# Learned estimates of DFT results for known or invented materials (not first-principles results)

Gd<sub>3</sub>ScS<sub>6</sub> (R-3) by ML-r²SCAN -> electron polaron binding 141 meV
Sr<sub>3</sub>P<sub>6</sub>O<sub>6</sub>N<sub>8</sub> (P1) by ML-r²SCAN -> electron polaron binding 165 meV
InGa<sub>3</sub>P<sub>4</sub> (P4<sub>2</sub>/mnm) by ML-r²SCAN -> electron polaron binding 10 meV
ZnAlON (Pmc2<sub>1</sub>) by ML-r²SCAN -> electron polaron binding 74 meV